Estimates for ideal, clean interfaces

## TaN(10-10) [P-62m]/zinc-blende AlSb(111)B
ML-estimated r2SCAN+rVV10 results
remark: this method failed a lab check: work of separation
work of separation W_sep: 2.24 J m⁻²

## Im-3m Li(100) on R-3m SrZrN2(10-14)
ML-estimated r2SCAN+rVV10 results
remark: this method failed a lab check: work of separation
work of separation W_sep: 1.21 J m⁻²

## Fd-3m PrPt2(111) on P42/mnm MoO2(101)
ML-estimated r2SCAN+rVV10 results
work of separation W_sep: 3.27 J m⁻²

## monoclinic CoGe(001)/bcc Li(100)
ML-estimated r2SCAN+rVV10 results
work of separation W_sep: 2.44 J m⁻²

## tetragonal Ta2B(101)/cubic AuZn(110)
ML-estimated r2SCAN+rVV10 results
work of separation W_sep: 3.4 J m⁻²

## cubic Ir(111)/tetragonal WSi2(001)
ML-estimated r2SCAN+rVV10 results
work of separation W_sep: 4.77 J m⁻²

## orthorhombic HfSi(110)/γ-Sr2GeSe4(010)
ML-estimated r2SCAN+rVV10 results
remark: this method failed a lab check: work of separation
work of separation W_sep: 1.02 J m⁻²

## cubic InP(110)/cubic Lu2Ti2O7(110)
ML-estimated r2SCAN+rVV10 results
work of separation W_sep: 0.65 J m⁻²

## hcp Os(10-10)/stannite Ag2ZnSnS4(001)
ML-estimated r2SCAN+rVV10 results
remark: this method failed a lab check: work of separation
work of separation W_sep: 1.58 J m⁻²

## tetragonal TiH2(101)/CsCl-type NdCd(100)
ML-estimated r2SCAN+rVV10 results
work of separation W_sep: 1.95 J m⁻²

## cubic CoGa(110)/monoclinic Ni3Sn4(20-1)
ML-estimated r2SCAN+rVV10 results
work of separation W_sep: 2.42 J m⁻²

## hexagonal WB2(10-12)/hexagonal MoTe2(0001)
ML-estimated r2SCAN+rVV10 results
remark: this method failed a lab check: work of separation
work of separation W_sep: 0.94 J m⁻²